Q: What does ML-r²SCAN give for SrMg<sub>3</sub>HgO<sub>5</sub> [Cm]?
A: The K<sub>0</sub> is 109 GPa.

Q: What does ML-r²SCAN give for a dilute Ir impurity in Hf [P6<sub>3</sub>/mmc]?
A: The impurity solution energy relative to its pure element is -0.38 eV.

Q: What does ML-r²SCAN give for Rb<sub>2</sub>C<sub>2</sub>O<sub>4</sub>Mg<sub>8</sub>·3H<sub>2</sub>O [C2] (remark: without LO-TO splitting)?
A: The highest phonon wavenumber at q = 0 (without LO–TO splitting) is 3081 1/cm.

Q: What does ML-r²SCAN+rVV10 with HSE06 band edges give for a missing O atom in TiSnO<sub>3</sub> [P2<sub>1</sub>/m] (remark: further charges may be stable)?
A: The charge-state transition level (0/+1) referenced to the VBM is 1.90 eV.

Task: estimate the ML-r²SCAN result for ScTaN<sub>3</sub> [R3c].
Answer: average electron effective mass 1.62 mₑ

Q: What does ML-r²SCAN+rVV10 give for the (101) surface of Fe<sub>2</sub>GeS<sub>4</sub> [I-42m]?
A: The valence band maximum below the vacuum level is 5.54 eV.

Task: estimate the ML-HSE result for Ra2CuTeO6 (100) [I4/m] (from the bulk band edges).
Answer: valence band maximum below the vacuum level 6.70 eV

Task: estimate the ML-r²SCAN with hybrid band edges result for amorphous Al<sub>0.7</sub>Sc<sub>0.3</sub>O<sub>1.29</sub>N<sub>0.14</sub> on InSb (remark: a learned potential made the glass; this method failed a lab check).
Answer: ΔE<sub>c</sub> (barrier for electrons) 3.32 eV

Task: estimate the ML-HSE result for the (021) surface of BaPdPt<sub>2</sub>O<sub>6</sub> [Cmmm] (from the bulk band edges).
Answer: valence band maximum below the vacuum level 5.32 eV

Q: What does ML-r²SCAN give for GdUFe<sub>2</sub>Cu<sub>2</sub>Tc<sub>2</sub> [P3m1]?
A: The unscreened plasma frequency is 2.60 eV.

Q: What does ML-r²SCAN on a learned potential's paths give for migration of the In vacancy in NiIn<sub>2</sub>O<sub>5</sub> [P2<sub>1</sub>/c] (ion charge: 3, path: the easiest)?
A: The E<sub>mig</sub> is 1.75 eV.

Q: What does ML-r²SCAN+rVV10 give for Cs<sub>9</sub>K<sub>2</sub>RbFe<sub>6</sub>O<sub>15</sub> [P2<sub>1</sub>]?
A: The average electron effective mass is 1.02 mₑ.

Q: What does ML-r²SCAN with HSE06 band edges give for a substitutional Co impurity at the Cd site in CdGa<sub>4</sub>P<sub>4</sub>S [R3m] (in the growth that favours it most) (remark: further charges may be stable)?
A: The defect formation energy at mid-gap is 0.72 eV.

Q: What does ML-r²SCAN+D3 give for Ge–Si–As–Se–S glass (6 at.% Ge, 13 at.% Si, 25 at.% As, 10 at.% Se and 46 at.% S) (remark: a learned potential made the glass)?
A: The energy of formation is -0.27 eV atom⁻¹.

Task: estimate the ML-r²SCAN result for the (10-1) surface of YMoBO<sub>6</sub> [P2<sub>1</sub>].
Answer: valence band maximum below the vacuum level 7.90 eV

Task: estimate the ML-r²SCAN+rVV10 result for the (0001) surface of TlRhS2 [R-3m].
Answer: valence band maximum below the vacuum level 3.78 eV